ML estimates for possibly hypothetical materials (not first-principles results).

ML-r²SCAN run on V4ZnGa3 (space group Cmmm) finished: estimated E_gap = 0.00 eV